Estimated by a model fitted to DFT

zinc oxide (ZnO), Te-vacancy pair (Te$_{O}$–V$_{Zn}$) / surrogate HSE06 hybrid DFT / complex binding energy for Te$_{O}^{0}$ + V$_{Zn}^{-1}$ ⇌ (Te$_{O}$–V$_{Zn}$)$^{-1}$ (energy cost of separating the pair): 2.52 eV
zinc-blende silicon carbide, Bi on the C site adjacent to a vanadium interstitial / ML-estimated HSE06 hybrid DFT (remark: shallow levels aren't counted) / ε(+1/0) − E$_v$: 1.83 eV
monoclinic hafnia (No. 14), Lu-Te pair (Lu$_{Hf}$–Te$_{O}$) / estimated HSE06 hybrid DFT (remark: shallow levels aren't counted) / ε(-1/-3) − E$_v$: 5.61 eV
cubic copper(I) oxide (Cu$_2$O) (No. 224), La-H pair (La$_{Cu}$–H$_{i}$) / surrogate HSE06 hybrid DFT / complex binding energy for La$_{Cu}^{+1}$ + H$_{i}^{0}$ ⇌ (La$_{Cu}$–H$_{i}$)$^{+1}$ (energy cost of separating the pair): 1.32 eV
C (Fd-3m), interstitial Cl next to interstitial Cl / ML-estimated HSE06 hybrid DFT / complex binding energy for Cl$_{i}^{0}$ + Cl$_{i}^{+1}$ ⇌ (Cl$_{i}$–Cl$_{i}$)$^{+1}$ (energy cost of separating the pair): 1.85 eV
monoclinic zirconium dioxide, Al-Lu pair (Al$_{Zr}$–Lu$_{Zr}$) / ML-estimated HSE06 hybrid DFT (remark: shallow levels aren't counted) / ε(0/-2) − E$_v$: 1.42 eV
h-boron nitride (No. 194), F-C pair (F$_{N}$–C$_{i}$) / estimated HSE06 hybrid DFT (remark: shallow levels aren't counted) / ε(0/-1) − E$_v$: 4.14 eV
bixbyite indium(III) oxide, vacancy-F pair (V$_{O}$–F$_{i}$) / surrogate HSE06 hybrid DFT / complex binding energy for V$_{O}^{+2}$ + F$_{i}^{0}$ ⇌ (V$_{O}$–F$_{i}$)$^{+2}$ (energy cost of separating the pair): 0.67 eV
aluminum nitride (AlN), La-Sn pair (La$_{Al}$–Sn$_{Al}$) / ML-HSE06 hybrid DFT (remark: shallow levels aren't counted) / ε(+1/-1) − E$_v$: 4.37 eV
zinc-blende ZnS, Ag-Ga pair (Ag$_{Zn}$–Ga$_{S}$) / ML-HSE06 hybrid DFT / complex binding energy for Ag$_{Zn}^{-1}$ + Ga$_{S}^{-1}$ ⇌ (Ag$_{Zn}$–Ga$_{S}$)$^{-2}$ (energy cost of separating the pair): -0.47 eV
indium phosphide (InP), diffusion of interstitial I, 1- charge state / ML-predicted HSE06 hybrid DFT / migration barrier: 0.96 eV
zinc-blende GaAs (F-43m), Al on Ga's site next to interstitial Ga / surrogate HSE06 hybrid DFT / complex binding energy for neutral defects (energy cost of separating the pair): 0.18 eV
cubic scandia (No. 206), Y-N pair (Y$_{Sc}$–N$_{i}$) / ML-HSE06 hybrid DFT (remark: shallow levels aren't counted) / ε(-1/-2) − E$_v$: 4.19 eV
gallium phosphide (GaP), Se-H pair (Se$_{P}$–H$_{i}$) / ML-HSE06 hybrid DFT / complex binding energy for E$_F$ at midgap (energy cost of separating the pair): 0.46 eV
gallium nitride (GaN), Ge-Cl pair (Ge$_{Ga}$–Cl$_{i}$) / ML-HSE06 hybrid DFT (remark: shallow levels aren't counted) / ε(+1/0) − E$_v$: 2.05 eV
2H-tungsten diselenide, P-Sc pair (P$_{Se}$–Sc$_{W}$) / ML-estimated HSE06 hybrid DFT / complex binding energy for P$_{Se}^{0}$ + Sc$_{W}^{+1}$ ⇌ (P$_{Se}$–Sc$_{W}$)$^{+1}$ (energy cost of separating the pair): 0.79 eV
SrTiO3 (I4/mcm), F migration by the vacancy mechanism, tetragonal, on O's site, paired with a vacancy of O, charge +1 / ML-r2SCAN meta-GGA / migration barrier: 1.75 eV
rhombohedral LaAlO3 (R-3c), Sn on Al's site next to interstitial F / estimated HSE06 hybrid DFT / complex binding energy for Sn$_{Al}^{+1}$ + F$_{i}^{0}$ ⇌ (Sn$_{Al}$–F$_{i}$)$^{+1}$ (energy cost of separating the pair): 0.19 eV
hexagonal lanthana (No. 164), Be-Sb pair (Be$_{La}$–Sb$_{La}$) / estimated HSE06 hybrid DFT / complex binding energy for E$_F$ at the CBM (energy cost of separating the pair): 0.04 eV
theta-aluminum oxide, H-Li pair (H$_{i}$–Li$_{i}$) / ML-estimated HSE06 hybrid DFT / complex binding energy for H$_{i}^{+1}$ + Li$_{i}^{+1}$ ⇌ (H$_{i}$–Li$_{i}$)$^{+2}$ (energy cost of separating the pair): -0.41 eV
hexagonal germania, Sc-Si pair (Sc$_{Ge}$–Si$_{Ge}$) / estimated HSE06 hybrid DFT / complex binding energy for neutral defects (energy cost of separating the pair): 0.31 eV
silicon (Si), C-Cl pair (C$_{i}$–Cl$_{i}$) / ML-HSE06 hybrid DFT / complex binding energy for neutral defects (energy cost of separating the pair): 2.21 eV
cadmium telluride (CdTe), Y-Na pair (Y$_{Cd}$–Na$_{i}$) / estimated HSE06 hybrid DFT / complex binding energy for E$_F$ at midgap (energy cost of separating the pair): -0.28 eV
zinc-blende boron arsenide (No. 216), diffusion of interstitial Br, 1+ charge state / ML-predicted r2SCAN meta-GGA / migration barrier: 1.78 eV
monoclinic ordered Hf$_{0.5}$Zr$_{0.5}$O$_2$ (No. 7), Ti-Mn pair (Ti$_{Hf}$–Mn$_{i}$), long-range-ordered alloy / ML-predicted HSE06 hybrid DFT / complex binding energy for neutral defects (energy cost of separating the pair): 0.79 eV
α-beryllium oxide, N-Si pair (N$_{O}$–Si$_{O}$) / ML-predicted HSE06 hybrid DFT (remark: shallow levels aren't counted) / ε(0/-1) − E$_v$: 4.36 eV
ZnTe (F-43m), N on Te's site next to Nb on Zn's site / ML-HSE06 hybrid DFT / complex binding energy for N$_{Te}^{-1}$ + Nb$_{Zn}^{0}$ ⇌ (N$_{Te}$–Nb$_{Zn}$)$^{-1}$ (energy cost of separating the pair): 0.38 eV
InGaZnO4 (P2/m), Be on Ga's site next to Ca on In's site, an ordered alloy / ML-estimated HSE06 hybrid DFT / complex binding energy for Be$_{Ga}^{+1}$ + Ca$_{In}^{0}$ ⇌ (Be$_{Ga}$–Ca$_{In}$)$^{+1}$ (energy cost of separating the pair): 0.7 eV
germanium (Ge), diffusion of interstitial O, 2- charge state / ML-estimated r2SCAN meta-GGA / migration barrier: 1.27 eV
rhombohedral yttrium oxyfluoride (No. 166), diffusion of interstitial Sb, 1- charge state / ML-r2SCAN meta-GGA / migration barrier: 1.14 eV
zinc-blende SiGe (F-43m), Al on Ge's site next to interstitial N, an ordered alloy / surrogate HSE06 hybrid DFT (remark: shallow levels aren't counted) / E$_c$ − ε(0/-1): 0.35 eV
rutile tin dioxide, F-Li pair (F$_{O}$–Li$_{Sn}$) / ML-HSE06 hybrid DFT / complex binding energy for F$_{O}^{+1}$ + Li$_{Sn}^{-1}$ ⇌ (F$_{O}$–Li$_{Sn}$)$^{0}$ (energy cost of separating the pair): 1.44 eV